Rough figures, taken from calculations and perturbed at random

formula; space group; case; theory; result
zircon (ZrSiO4); -; H_i-H_i complex; approximate HSE; pairing energy for H_i′ + H_i• ⇌ (H_i–H_i)× (isolated defects minus complex) 1.49 eV
o-hafnium dioxide; Pca21, no. 29; Mg_Hf-V_O complex; approximate HSE; pairing energy for Mg_Hf′′ + V_O• ⇌ (Mg_Hf–V_O)′ (isolated defects minus complex) 0.6 eV
m-zirconium oxide; -; H_i-O_i complex; approximate HSE; pairing energy for H_i• + O_i• ⇌ (H_i–O_i)•• (isolated defects minus complex) -0.46 eV
HfZrO4; Pc; Sc on Hf's site next to W on Hf's site, an ordered alloy; approximate HSE; pairing energy for Sc_Hf′ + W_Hf× ⇌ (Sc_Hf–W_Hf)′ (isolated defects minus complex) 0.23 eV